Estimates from a network trained on simulations for known or invented materials (not first-principles results):

When ZrPt2W (P4/mmm) is calculated with ML-r²SCAN, the smallest principal value of unscreened ħω_p is 5.06 eV.
We ran ML-r²SCAN on MgNiB4 (Cmmm) and found that its smallest principal value of unscreened ħω_p is 3.06 eV.
We ran ML-r²SCAN on tetragonal Al₉CaTi₂ (I4₁/amd, tetragonal) and found that its smallest principal value of unscreened ħω_p is 2.25 eV.
When tetragonal ordered Mg₀.₈Zn₀.₂Fe₃ (P4/mmm, tetragonal) is calculated with ML-r²SCAN, the smallest principal value of unscreened ħω_p is 4.11 eV.
We ran ML-r²SCAN on tetragonal Cr₄HfSi₄Y (P4/mmm, tetragonal) and found that its smallest principal value of unscreened ħω_p is 2.27 eV.
When Mg5Ag (P4/mmm) is calculated with ML-r²SCAN, the smallest principal value of unscreened ħω_p is 7.14 eV.
We ran ML-r²SCAN on Cr2GeP (P21/m) and found that its smallest principal value of unscreened ħω_p is 1.55 eV.
When tetragonal Pt₄Sn₃Sr₂Zr (P4̄m2, tetragonal) is calculated with ML-r²SCAN, the smallest principal value of unscreened ħω_p is 1.90 eV.
We ran ML-r²SCAN on Cu2PtSn (P4/mmm) and found that its smallest principal value of unscreened ħω_p is 6.63 eV.
We ran ML-r²SCAN on hexagonal MgMn₂Pd₆ (P6̄m2, hexagonal) and found that its smallest principal value of unscreened ħω_p is 3.60 eV.
We ran ML-r²SCAN on hexagonal Al₃In₂NiY₃ (P6̄2m, hexagonal) and found that its smallest principal value of unscreened ħω_p is 2.52 eV.
We ran ML-r²SCAN on trigonal Al₃AuHf₄ (P3̄c1, trigonal) and found that its smallest principal value of unscreened ħω_p is 2.47 eV.